At the ML-DD-RSH-CAM with spin-orbit coupling level, Al2Si3PbO11 [P2_12_12_1] shows a predicted E_gap of 5.9 eV.

At the ML-HSE06+D3 level, Y2Ir2Se3S3 [P-1] shows a predicted E_gap of 1.7 eV.

According to ML-HSE06, Li2TlInCl6 [Pmn21] has a predicted E_gap of 4.3 eV.

According to ML-HSE06, C12H12Cl3Te2Sb [P-1] has a predicted E_gap of 2.7 eV.

According to ML-HSE06, Zn2GaSbN4 [Pmn2_1] has a predicted E_gap of 1.8 eV.

At the ML-HSE06 level, Y3RuAg2 [P4/mmm] shows a predicted E_gap of 0.0 eV.

According to ML-G0W0 with spin-orbit coupling, ZnGa2Se4 [I-42m] has a predicted E_gap of 2.4 eV.

At the ML-HSE06 level, K3Ac2BiS6 [C2/m] shows a predicted E_gap of 3.7 eV.

According to ML-HSE06, Sb3SeS3 [P2_1/m] has a predicted E_gap of 0.0 eV.

According to ML-DD-r2SCANH with spin-orbit coupling, Ba4SrCaIn4Se12 [C2/m] has a predicted E_gap of 2.9 eV.

At the ML-G0W0 with spin-orbit coupling level, Mg3SiO5 [P4_2/mcm] shows a predicted E_gap of 7.4 eV.

According to ML-HSE06, NaTlFeNi4HgTe8 [R3m] has a predicted E_gap of 0.0 eV.

According to ML-HSE06, Ti3Cr8P [R3m] has a predicted E_gap of 0.0 eV.

According to ML-HSE06, NaSrBS3 [C2/m] has a predicted E_gap of 3.2 eV.

At the ML-HSE06 level, Fr2LiGa3F12 [R-3m] shows a predicted E_gap of 7.8 eV.

At the ML model of an optimally tuned hybrid with spin-orbit coupling level, Zn14GePb2Se12S6 [P4/mmm] shows a predicted E_gap of 1.5 eV.

At the ML-HSE06 level, BaSrLi4Ca2P4 [P-3m1] shows a predicted E_gap of 1.5 eV.

At the ML-HSE06+D3 level, ErRh3Zn2 [P-3m1] (remark: 4f levels left out) shows a predicted E_gap of 0.0 eV.

At the ML-HSE06 level, BaCu2GaS4 [I-42m] shows a predicted E_gap of 0.0 eV.

At the ML-HSE06 level, Li2La3C [I4/mmm] shows a predicted E_gap of 0.0 eV.

According to ML-HSE06, In4AlP5 [I-4] has a predicted E_gap of 1.9 eV.

At the ML-G0W0 with spin-orbit coupling level, Li6Mg2Ta5V5O30 [P1] shows a predicted E_gap of 4.6 eV.

At the ML-HSE06 level, Sb2As3Se9 [C2] shows a predicted E_gap of 1.4 eV.

According to ML-HSE06, RbLa3F10 [Fm-3m] has a predicted E_gap of 9.0 eV.

According to ML-HSE06, Ni2PtGaS6 [P1] has a predicted E_gap of 0.5 eV.

According to ML-HSE06, AgGe2P3 [Imm2] has a predicted E_gap of 0.0 eV.

At the ML-HSE06 level, NaUCl6 [R3] shows a predicted E_gap of 3.5 eV.

At the ML-HSE06 level, K3WF7 [P4/mbm] shows a predicted E_gap of 2.4 eV.

At the ML-HSE06 level, Ho6BeS5 [C2/m] (remark: 4f levels left out) shows a predicted E_gap of 0.0 eV.

According to ML-G0W0 with spin-orbit coupling, Cd6Cu2Te3I11 [Cmc2_1] has a predicted E_gap of 1.4 eV.

At the ML-HSEsol level, Li8CdSn11Cl32 [C2/m] shows a predicted E_gap of 3.7 eV.

At the ML-HSE06 level, Na2CeY2AgO6 [Cm] shows a predicted E_gap of 2.5 eV.